Estimated by a model fitted to DFT

Q: What does ML-HSE06 give for the F_i-N_i pair in 4H-SiC?
A: The stabilization energy of the pair in F_i(-1) + N_i(+1) → F_i–N_i(0) is 1.81 eV.

Q: What does ML-estimated HSE06 give for a vacancy left by a missing N atom paired with C on the Al sublattice at nearest-neighbour distance in wurtzite AlN [P63mc]?
A: The reaction energy gain for C_Al(-3) + v_N(-1) → C_Al–v_N(-4) is 2.8 eV.

Task: estimate the ML-HSE06 result for the nearest-neighbour pair of Ba substituting for Zr and Y on the Zr sublattice in monoclinic ZrO2.
Answer: binding energy (positive if they attract) (Ba_Zr(+2) + Y_Zr(0) → Ba_Zr–Y_Zr(+2)) 0.42 eV

Q: What does ML-HSE06 give for a nearest-neighbor pair of Ti in place of one Si atom and Se at a Si site in silicon?
A: The binding energy of the pair in charge state +2 is 0.58 eV.

Task: estimate the surrogate HSE06 result for a nearest-neighbor pair of titanium substituting for gallium and selenium replacing an arsenic atom in zinc-blende GaAs [F-43m].
Answer: complex binding energy for total charge +1 0.16 eV

Task: estimate the ML-estimated HSE06 result for the La_i-Mn_i complex in hexagonal La2O3.
Answer: binding energy when E_F lies at mid-gap -0.01 eV

Task: estimate the surrogate HSE06 result for interstitial lithium paired with an extra, interstitial oxygen atom in α-quartz SiO2 [P3221].
Answer: binding energy (attraction positive) for Li_i(+1) + O_i(-1) → Li_i–O_i(0) 1.67 eV

Task: estimate the ML-estimated HSE06 result for the C_N-Ca_Ga pair in hexagonal GaN.
Answer: binding energy for all-neutral constituents 0.76 eV

Task: estimate the estimated HSE06 result for one In atom in place of a host Al atom directly beside the In_Al substitutional defect in theta-Al2O3 [C2/m].
Answer: binding energy (positive if they attract) (In_Al(0) + In_Al(0) → In_Al–In_Al(0)) -0.01 eV

Task: estimate the ML-predicted HSE06 result for Mg on Hf's site next to O on Hf's site in baddeleyite-type HfO2.
Answer: binding energy for all-neutral constituents 1.48 eV

Task: estimate the ML-predicted HSE06 result for Ca on Ga's site next to interstitial Cl in β-Ga2O3.
Answer: fixed-charge binding energy (q = +2) 0.57 eV

Q: What does ML-HSE06 give for a complex of K substituting for B and a missing N atom in c-BN?
A: The defect-pair binding energy for K_B(-1) + v_N(+1) → K_B–v_N(0) is 5.07 eV.

Task: estimate the ML-predicted HSE06 result for a nearest-neighbor pair of a Zn_Hf substitution and silicon on the hafnium site in HfZrO4 [Pc] (an ordered alloy).
Answer: binding energy (attraction positive) for Si_Hf(-2) + Zn_Hf(-2) → Si_Hf–Zn_Hf(-4) -0.01 eV

Q: What does surrogate HSE06 give for Sn occupying one Ge site directly beside the Pd_Ge substitutional defect in zinc-blende SiGe [F-43m] (an ordered alloy)?
A: The binding energy of the complex formed via Pd_Ge(-2) + Sn_Ge(0) → Pd_Ge–Sn_Ge(-2) is 0.02 eV.

Q: What does ML-estimated HSE06 give for Zr at a site normally held by Ge and Ge at an interstitial site side by side in rutile GeO2 [P42/mnm]?
A: The binding energy (Fermi level at the valence band's top) is 0.71 eV.

Task: estimate the surrogate HSE06 result for a vacant Hf site paired with interstitial Co in zircon-type HfSiO4.
Answer: charge-conserving binding energy for v_Hf(-2) + Co_i(+2) → v_Hf–Co_i(0) 4.83 eV